Output of a DFT surrogate

When trigonal Sc4Cr2O9 (scandium chromium oxide) (P-3c1, No. 165) is calculated with ML-r2SCAN, the electronic permittivity is 4.8.